Formula & Symmetry & Theory & Result \\
\hline
Y$_2$SbIr$_3$S$_4$ & P$\bar{4}$m2 & ML-r2SCAN & plasma frequency 3.5 eV \\
Li$_2$ThMg$_2$ScPt$_4$ & I4$_1$md & ML-r2SCAN & plasma frequency 3.5 eV \\
V$_4$W$_5$Cr & P4/mmm & ML-r2SCAN & plasma energy in r2SCAN 6.6 eV \\
Mn4N3 & I4/mmm & ML-r2SCAN & plasma frequency 3.0 eV \\
Ag5Te2Y2 & C2/m & ML-r2SCAN+rVV10 & plasma frequency 3.0 eV \\
TaWMoFe & F-43m & ML-r2SCAN & plasma frequency 4.6 eV \\
CaTi$_{16}$BPdN$_3$ & P1 & ML-r2SCAN & plasma energy in r2SCAN 1.4 eV \\
Sr$_3$CuAu & C2/m & ML-r2SCAN & plasma frequency 2.6 eV \\
Mn$_2$Ge & P$\bar{6}$2m & ML-r2SCAN & plasma frequency 3.5 eV \\
Zr$_3$Mo$_4$Ru$_8$W & Cmcm & ML-r2SCAN & plasma frequency 3.6 eV \\
Pd$_4$Cu$_3$Te & Fmmm & ML-r2SCAN & plasma frequency 4.3 eV \\
ZrVMn$_4$ & R3m & ML-r2SCAN & plasma frequency 2.5 eV \\
ordered LaZr$_{0.5}$Ti$_{0.5}$Ir & Ibam & ML-r2SCAN & plasma frequency 3.5 eV \\
CuRh$_3$Al$_2$ & C2/m & ML-r2SCAN & plasma frequency 4.8 eV \\
Y2MnPt3Ga4 & P-4m2 & ML-r2SCAN & plasma frequency 3.5 eV \\
TbHf4Cu2SnBi7 & Amm2 & ML-r2SCAN+rVV10 & plasma frequency 3.8 eV \\
Ce$_4$Lu$_2$TaO$_{12}$ & P4/m & ML-r2SCAN & plasma frequency 0.3 eV \\
rhombohedral As$_2$Cu$_2$Pr & R32, rhombohedral & ML-r2SCAN & plasma frequency 3.6 eV \\
Mg2Fe2SiSn & C2/m & ML-r2SCAN & plasma frequency 2.0 eV \\
Sc3RuIn3Si2 & P3m1 & ML-r2SCAN & plasma frequency 2.4 eV \\
MnCo3BSbS3 & P42/mcm & ML-r2SCAN & plasma frequency 1.8 eV \\
Ba2In6Sn3 & P-62m & ML-r2SCAN & plasma frequency 3.2 eV \\
Pd$_9$RhAl$_2$ & P4/mmm & ML-r2SCAN & plasma frequency 3.6 eV \\
Ta4FeAl & P4/mcc & ML-r2SCAN & plasma frequency 2.2 eV \\
CuMgZnGe & I4mm & ML-r2SCAN & plasma frequency 7.2 eV \\
CaLa$_{11}$Mg$_2$Ga$_4$ & P6/mmm & ML-r2SCAN & plasma frequency 1.9 eV \\
Li4Tl3Au2Se7 & P4/mmm & ML-r2SCAN & plasma frequency 2.6 eV \\
Mg4Pd3Ta & R-3m & ML-r2SCAN & plasma frequency 4.3 eV \\
Ti$_5$SbWC$_5$ & P4/mmm & ML-r2SCAN & plasma frequency 3.7 eV \\
CoTiRuRh & F$\bar{4}$3m & ML-r2SCAN & plasma frequency 3.8 eV \\
Zr2Pd3Cu & P4mm & ML-r2SCAN & plasma frequency 4.1 eV \\
Tl$_8$Cd$_{16}$In$_4$P & P1 & ML-r2SCAN & plasma frequency 3.8 eV \\